Rough figures, taken from calculations and perturbed at random

Calculations on Al atom at an interstitial site with charge +3 in wurtzite GaN with approximate HSE06 yield an energy barrier for diffusion (excluding formation) (within the (0 0 1) plane) of 0.88 eV. Calculations on Al on interstitial sites in charge state +1 in MgO (rock-salt) with approximate r2SCAN yield a diffusion barrier (in all three dimensions) of 2 eV. Calculations on Fe(i)^0 in ZnTe (zinc-blende, unpaired electrons: 2) with approximate r2SCAN (remark: The search reached its limit of time before it had tried every likely hop, so a lower path is likelier than usual; By HSE06's final energies the form with 4 unpaired electrons is 0.06 eV lower, but its own barrier failed a test) yield a migration barrier (in all three dimensions) of 0.89 eV. With approximate r2SCAN, we obtain for P in interstitial configuration with charge -1 in Al2O3 (C2/m) (θ-phase) (remark: The lowest form's or the saddle's largest moves, in the smaller cell and then in HSE06, add up to over 0.8 Å, so HSE06's value is less sure) a migration energy (along [0 1 0]) of 1.06 eV. Calculations on Au migration by the interstitial mechanism in SnO (P4/nmm) (tetragonal, charge +1) with approximate r2SCAN yield a migration barrier (within the (0 0 1) plane) of 0.56 eV. With approximate r2SCAN, we obtain for Ti-site Ga with an adjacent Ti vacancy, q = -5 in TiO2 (P42/mnm) (rutile) (remark: The guest and the vacancy have formal charges of one sign, so they may repel, and be kept together only by the definition) a migration enthalpy (within the (0 0 1) plane) of 1.36 eV. With approximate r2SCAN, we obtain for interstitial chlorine diffusion in LaAlO3 (R-3c) (rhombohedral, charge -1) (remark: The lowest form's or the saddle's largest moves, in the smaller cell and then in HSE06, add up to over 0.8 Å, so HSE06's value is less sure) a migration energy (in all three dimensions) of 0.65 eV. With approximate r2SCAN, we obtain for the Ge_C–V_C complex in the -2 charge state in C (Fd-3m) (diamond-cubic) a rate-limiting migration barrier (in all three dimensions) of 8.26 eV. With approximate r2SCAN, we obtain for diffusing Na interstitials in the +1 charge state in SiGe (F-43m) (ordered zinc-blende) a migration barrier (in all three dimensions) of 1.17 eV. Calculations on the Sb interstitial with charge +3 in ZrSiO4 (zircon-type) with approximate r2SCAN yield a hopping barrier for long-range diffusion (along [0 0 1]) of 1.89 eV. Calculations on sulfur hopping via vacancies in HfO2 (P21/c) (monoclinic, on O's site, paired with a vacancy of O, charge 0) with approximate r2SCAN yield a kinetic barrier to long-range diffusion (within the (1 0 0) plane) of 2.96 eV. Calculations on N_Se with a neighbouring V_Se, q = -1 in WSe2 (P63/mmc) (bulk 2H) with approximate HSE06 yield a long-range migration barrier (within the (0 0 1) plane) of 2.25 eV.